Estimates for ideal, clean interfaces

Calculations on a Zr3Al3C5(0001)/YAg(111) junction with ML-predicted r²SCAN+rVV10 yield a work of separation of 2.4 J/m².

With ML-predicted r²SCAN+rVV10, we obtain for Cu3Au(111) on Zr-ended SrZrO3(101) (orthorhombic perovskite structure) (remark: this method failed a lab check: a work of adhesion's change between two substrates) a work of separation of 1 J/m².

With ML-predicted r²SCAN+rVV10, we obtain for a FeRh(100)/Hf(10-11) junction a work of separation of 4.3 J/m².

Calculations on an As(0001)/RbCaF3(100) junction with ML-predicted r²SCAN+rVV10 (remark: this method failed a lab check: work of separation) yield a work of separation of 0.3 J/m².

Calculations on R-3m RbErS2(0001) on P21/m PbTi3O7(001) with ML-predicted r²SCAN+rVV10 yield a work of separation of 0.7 J/m².

Calculations on a ZnO(0001)B/cubic ZrO2(111) junction with ML-predicted r²SCAN+rVV10 yield a work of separation of 2 J/m².

With ML-predicted r²SCAN+rVV10, we obtain for P-3m1 Sb2Te(0001) on P63/mmc Mg(0001) a work of separation of 0.6 J/m².

Calculations on a Mg(0001) coating on C49-structured TiSi2(111) with ML-predicted r²SCAN+rVV10 (remark: this method has passed no lab check, and failed one on pairs that react) yield a work of separation of 1.6 J/m².

Calculations on a TaN(11-20) (P-6m2)/hexagonal ZnS(0001)A junction with ML-predicted r²SCAN+rVV10 (remark: this method failed a lab check: work of separation) yield a work of separation of 1.6 J/m².

Calculations on a Fe(100)/NbB(010) junction with ML-predicted r²SCAN+rVV10 yield a work of separation of 4.2 J/m².

With ML-predicted r²SCAN+rVV10, we obtain for a Hf2Te(100)/Cu(100) junction a work of separation of 2.3 J/m².

With ML-predicted r²SCAN+rVV10, we obtain for a Cu2ZnSiTe4(001)/GaTe(20-1) junction a work of separation of 0.2 J/m².

With ML-predicted r²SCAN+rVV10, we obtain for a BaMoO3(100)/HoHg(110) junction a work of separation of 2.5 J/m².

With ML-predicted r²SCAN+rVV10, we obtain for Fm-3m CaSe(100) on Ibam Ba2ZnAs2(010) a work of separation of 0.4 J/m².

Calculations on a LaCu2(0001)/TiTc(100) junction with ML-predicted r²SCAN+rVV10 yield a work of separation of 3.6 J/m².

Calculations on a Bi2MgO6(100)/ZnF2(100) junction with ML-predicted r²SCAN+rVV10 yield a work of separation of 2 J/m².

Calculations on an Yb(111)/DyH2(111) junction with ML-predicted r²SCAN+rVV10 yield a work of separation of 1.5 J/m².

Calculations on a V(110)/Mg3Nb6O11(10-10) junction with ML-predicted r²SCAN+rVV10 (remark: this method failed a lab check: work of separation) yield a work of separation of 3.1 J/m².

With ML-predicted r²SCAN+rVV10, we obtain for a Sc5Si3(10-10)/MnPd(110) junction a work of separation of 3.1 J/m².

With ML-predicted r²SCAN+rVV10, we obtain for a Pd4Se(100)/ZnGa2Se4(100) junction (remark: this method failed a lab check: work of separation) a work of separation of 1.5 J/m².

Calculations on a V3S(101)/Ge2ON2(010) junction with ML-predicted r²SCAN+rVV10 (remark: this method failed a lab check: work of separation) yield a work of separation of 3.5 J/m².

With ML-predicted r²SCAN+rVV10, we obtain for a TaN(11-20) (P-6m2)/Na(110) junction a work of separation of 1.4 J/m².

With ML-predicted r²SCAN+rVV10, we obtain for R-3m NaInSe2(10-14) on P4/nmm SrHCl(001) a work of separation of 0.6 J/m².

Calculations on a FeSe2(101)/InGaAs2(001) [zincblende (100)] junction with ML-predicted r²SCAN+rVV10 yield a work of separation of 1 J/m².

With ML-predicted r²SCAN+rVV10, we obtain for a Cr3Si(111)/CaSc2O4(100) junction (remark: this method failed a lab check: work of separation) a work of separation of 1.7 J/m².

Calculations on Fd-3m ZrW2(110) on P3221 SiO2(10-10) with ML-predicted r²SCAN+rVV10 (remark: this method failed a lab check: work of separation) yield a work of separation of 3.3 J/m².

Calculations on P6322 Ni3N(11-21) on P63/mmc MoTe2(0001) with ML-predicted r²SCAN+rVV10 (remark: this method failed a lab check: work of separation) yield a work of separation of 1.2 J/m².

With ML-predicted r²SCAN+rVV10, we obtain for R-3m Bi(0001) on Pm-3m VIr3(111) a work of separation of 1.6 J/m².

With ML-predicted r²SCAN+rVV10, we obtain for an Y6WO12(01-12)/Na2O(110) junction a work of separation of 1.6 J/m².

Calculations on an Ag(001) coating on Na2O(111) with ML-predicted r²SCAN+rVV10 (remark: this method failed a lab check: a work of adhesion's change between two substrates) yield a work of separation of 0.5 J/m².

With ML-predicted r²SCAN+rVV10, we obtain for a VB2(10-11)/Tm(10-10) junction a work of separation of 3.5 J/m².

With ML-predicted r²SCAN+rVV10, we obtain for a NaYS2(10-14)/ZnSe(110) junction a work of separation of 0.6 J/m².